Machine-learning estimates for known or invented materials (not first-principles results)

PdSi$_{64}$ [P$\bar{4}$3m, cubic], point defect Cu$_{\mathrm{i}}$
functional: an ML model of the study of a defect (r2SCAN, against HSE06's band edges)
remark: further charges may be stable
defect formation energy at mid-gap under the most favorable growth conditions: 1.29 eV

Cu$_2$CdGeTe$_2$S$_2$ [C2, monoclinic], point defect v$_{\mathrm{Cu}}$, in the growth regime where the defect forms most readily
functional: ML-r2SCAN with HSE06 band edges
remark: further charges may be stable
ΔH$_f$ (E$_F$ = E$_{VBM}$ + E$_g$/2): 0.13 eV

Ca2HfO4 [Pbam], Sb on Hf's site
functional: an ML model of the study of a defect (r2SCAN, against HSE06's band edges)
remark: further charges may be stable
defect formation energy at mid-gap under the most favorable growth conditions: 0.08 eV

Ba4In2Te2Se5 [P4/mbm], Sn on In's site
functional: an ML model of the study of a defect (r2SCAN+rVV10, against HSE06's band edges)
remark: further charges may be stable
defect formation energy at mid-gap under the most favorable growth conditions: 0.47 eV

ZnLa$_2$O$_4$ [Fd$\bar{3}$m, cubic], point defect v$_{\mathrm{Zn}}$, in the growth regime where the defect forms most readily
functional: ML-r2SCAN with HSE06 band edges
remark: further charges may be stable
ΔH$_f$ (E$_F$ = E$_{VBM}$ + E$_g$/2): 1.45 eV

Y$_2$Ti$_2$O$_5$S$_2$ [I4/mmm, tetragonal], point defect F$_{\mathrm{O}}$, in the growth regime where the defect forms most readily
functional: ML-r2SCAN with HSE06 band edges
remark: further charges may be stable
ΔH$_f$ (E$_F$ = E$_{VBM}$ + E$_g$/2): -0.28 eV

CaAlO(BO$_3$) [Ccc2, orthorhombic], point defect Si$_{\mathrm{Al}}$, in the growth regime where the defect forms most readily
functional: ML-r2SCAN with HSE06 band edges
remark: further charges may be stable
ΔH$_f$ (E$_F$ = E$_{VBM}$ + E$_g$/2): -0.52 eV

Rb2HgCd2Te4 [Ima2], F on Te's site
functional: an ML model of the study of a defect (r2SCAN, against HSE06's band edges)
remark: further charges may be stable
defect formation energy at mid-gap under the most favorable growth conditions: 1.28 eV

CuSrO$_2$ [Pna2$_1$, orthorhombic], point defect v$_{\mathrm{Sr}}$, in the growth regime where the defect forms most readily
functional: ML-r2SCAN with HSE06 band edges
remark: further charges may be stable
ΔH$_f$ (E$_F$ = E$_{VBM}$ + E$_g$/2): 1.37 eV

Ba$_2$Ag(PO$_4$)$_2$ [P2$_1$/c, monoclinic], point defect v$_{\mathrm{O}}$, in the growth regime where the defect forms most readily
functional: ML-r2SCAN with HSE06 band edges
remark: further charges may be stable
ΔH$_f$ (E$_F$ = E$_{VBM}$ + E$_g$/2): 1.27 eV

BeS [R3m, rhombohedral], point defect Li$_{\mathrm{Be}}$
functional: an ML model of the study of a defect (r2SCAN, against HSE06's band edges, with one trapped carrier's self-interaction removed)
remark: further charges may be stable
defect formation energy at mid-gap under the most favorable growth conditions: -0.01 eV

Rb$_3$In$_3$B$_4$P$_8$ [Amm2, orthorhombic], point defect B$_{\mathrm{i}}$, in the growth regime where the defect forms most readily
functional: ML-r2SCAN with HSE06 band edges
remark: further charges may be stable
ΔH$_f$ (E$_F$ = E$_{VBM}$ + E$_g$/2): 2.93 eV

LiAlSnS$_4$ [I$\bar{4}$, tetragonal], point defect Mg$_{\mathrm{Al}}$, in the growth regime where the defect forms most readily
functional: ML-r2SCAN+rVV10 with HSE06 band edges
remark: further charges may be stable
ΔH$_f$ (E$_F$ = E$_{VBM}$ + E$_g$/2): 0.80 eV

PrTeI [Pmmn, orthorhombic], point defect P$_{\mathrm{i}}$
functional: an ML model of the study of a defect (r2SCAN+rVV10, against HSE06's band edges)
remark: further charges may be stable
defect formation energy at mid-gap under the most favorable growth conditions: 2.11 eV

Zn2VN3 [Pnna], V vacancy, in the growth that favours it most
functional: ML-r2SCAN with HSE06 band edges
remark: further charges may be stable
ΔH$_f$ (E$_F$ = E$_{VBM}$ + E$_g$/2): 4.86 eV

CaAlTaO$_5$ [C2/c, monoclinic], point defect W$_{\mathrm{Ta}}$, in the growth regime where the defect forms most readily
functional: ML-r2SCAN with HSE06 band edges
remark: further charges may be stable
ΔH$_f$ (E$_F$ = E$_{VBM}$ + E$_g$/2): -0.04 eV

Ba$_2$TiS$_4$ [Pnma, orthorhombic], point defect Sb$_{\mathrm{S}}$, in the growth regime where the defect forms most readily
functional: ML-r2SCAN+rVV10 with HSE06 band edges
remark: further charges may be stable
ΔH$_f$ (E$_F$ = E$_{VBM}$ + E$_g$/2): 2.05 eV

Na$_2$Hf$_2$S$_4$BrCl [P4, tetragonal], point defect Pd$_{\mathrm{Na}}$, in the growth regime where the defect forms most readily
functional: ML-r2SCAN with HSE06 band edges
remark: further charges may be stable
ΔH$_f$ (E$_F$ = E$_{VBM}$ + E$_g$/2): 1.01 eV

ordered GaSb$_{0.75}$As$_{0.25}$ [I$\bar{4}$2m, tetragonal], point defect H$_{\mathrm{i}}$
functional: an ML model of the study of a defect (r2SCAN+rVV10, against HSE06's band edges)
remark: further charges may be stable
defect formation energy at mid-gap under the most favorable growth conditions: 1.99 eV

GeSb$_4$Se$_8$ [F$\bar{4}$3m, cubic], point defect v$_{\mathrm{Ge}}$, in the growth regime where the defect forms most readily
functional: ML-r2SCAN+rVV10 with HSE06 band edges
remark: further charges may be stable
ΔH$_f$ (E$_F$ = E$_{VBM}$ + E$_g$/2): 0.78 eV

Zr2GeSeN2O2 [C2/m], interstitial O, in the growth that favours it most
functional: ML-r2SCAN with HSE06 band edges
remark: further charges may be stable
ΔH$_f$ (E$_F$ = E$_{VBM}$ + E$_g$/2): 2.67 eV

CaLaSbTe [R3m], La on Ca's site, in the growth that favours it most
functional: ML-r2SCAN+rVV10 with HSE06 band edges
remark: further charges may be stable
ΔH$_f$ (E$_F$ = E$_{VBM}$ + E$_g$/2): -0.45 eV

ordered Sr$_{0.6}$Ca$_{0.4}$O [Pnma, orthorhombic], point defect v$_{\mathrm{O}}$, in the growth regime where the defect forms most readily
functional: ML-r2SCAN with HSE06 band edges
remark: further charges may be stable
ΔH$_f$ (E$_F$ = E$_{VBM}$ + E$_g$/2): -0.46 eV

Mg$_6$TeS$_5$ [C2/m, monoclinic], point defect Mg$_{\mathrm{i}}$, in the growth regime where the defect forms most readily
functional: ML-r2SCAN with HSE06 band edges
remark: further charges may be stable
ΔH$_f$ (E$_F$ = E$_{VBM}$ + E$_g$/2): 1.79 eV

RbNbO$_3$ [C2/m, monoclinic], point defect v$_{\mathrm{O}}$, in the growth regime where the defect forms most readily
functional: ML-r2SCAN with HSE06 band edges
remark: further charges may be stable
ΔH$_f$ (E$_F$ = E$_{VBM}$ + E$_g$/2): -1.13 eV

ZnIn$_2$SnAs$_4$ [I$\bar{4}$2m, tetragonal], point defect Cl$_{\mathrm{i}}$
functional: an ML model of the study of a defect (r2SCAN+rVV10, against HSE06's band edges)
remark: further charges may be stable
defect formation energy at mid-gap under the most favorable growth conditions: 2.46 eV

PtS2 [R-3m], I on S's site, in the growth that favours it most
functional: ML-r2SCAN+rVV10 with HSE06 band edges
remark: further charges may be stable
ΔH$_f$ (E$_F$ = E$_{VBM}$ + E$_g$/2): 1.89 eV

NbTeO5 [C2], O vacancy, in the growth that favours it most
functional: ML-r2SCAN with HSE06 band edges
remark: further charges may be stable
ΔH$_f$ (E$_F$ = E$_{VBM}$ + E$_g$/2): 0.93 eV

ordered Cd$_{0.5}$Zn$_{0.5}$Te [I$\bar{4}$2d, tetragonal], point defect Ni$_{\mathrm{Zn}}$, in the growth regime where the defect forms most readily
functional: ML-r2SCAN+rVV10 with HSE06 band edges
remark: further charges may be stable
ΔH$_f$ (E$_F$ = E$_{VBM}$ + E$_g$/2): 0.65 eV

ordered Hg$_{0.25}$Zn$_{0.75}$Se [Pmn2$_1$, orthorhombic], point defect Ni$_{\mathrm{Zn}}$, in the growth regime where the defect forms most readily
functional: ML-r2SCAN+rVV10 with HSE06 band edges
remark: further charges may be stable
ΔH$_f$ (E$_F$ = E$_{VBM}$ + E$_g$/2): 0.47 eV

Sr$_2$BN$_2$F [Pnma, orthorhombic], point defect Y$_{\mathrm{Sr}}$, in the growth regime where the defect forms most readily
functional: ML-r2SCAN with HSE06 band edges
remark: further charges may be stable
ΔH$_f$ (E$_F$ = E$_{VBM}$ + E$_g$/2): -0.16 eV

Ca$_2$Al$_2$O$_5$ [Fmmm, orthorhombic], point defect v$_{\mathrm{Al}}$, in the growth regime where the defect forms most readily
functional: ML-r2SCAN with HSE06 band edges
remark: further charges may be stable
ΔH$_f$ (E$_F$ = E$_{VBM}$ + E$_g$/2): 0.56 eV